As<sub>2</sub>Te<sub>3</sub>(100) covered by CsCuO(100)
functional: ML-r²SCAN+rVV10 with HSE06 band edges
ΔE<sub>v</sub> (film relative to the substrate): 0.16 eV

amorphous Pr<sub>0.7</sub>Mg<sub>0.3</sub>O<sub>1.35</sub> gate dielectric on 4H-SiC
functional: ML-r²SCAN with hybrid band edges
remark: a learned potential made the glass; this method failed a lab check; 4f levels left out
ΔE<sub>c</sub> (insulator relative to the semiconductor): -0.04 eV

monoclinic Cs<sub>4</sub>InSbO<sub>6</sub> [C2]
functional: ML-r2SCAN
estimated VBM–CBM gap: 2.69 eV

orthorhombic Sr<sub>2</sub>CaWN<sub>4</sub>(001) [Fddd], from the bulk band edges
functional: ML-HSE06
IP: 3.93 eV

monoclinic NiPd<sub>2</sub>Te<sub>4</sub> [C2/m]
functional: ML-r2SCAN
free-carrier plasma frequency: 4.25 eV

Sc(0001)/TaN-terminated ε-TaN-structured TaN(11−21)
functional: ML-r²SCAN+rVV10
remark: this method failed a lab check
work of separation W<sub>sep</sub>: 3.89 J/m²

a-Zr<sub>0.32</sub>Si<sub>0.3</sub>B<sub>0.24</sub>Sr<sub>0.14</sub>O<sub>0.799</sub>N<sub>0.628</sub>
functional: ML-r²SCAN+rVV10
remark: a learned potential made the glass
energy of formation ΔE<sub>f</sub>: -2.30 eV per atom

monolayer BiOBr on V(110)
functional: ML-r²SCAN+rVV10
unrelaxed work of adhesion: 1.06 J/m²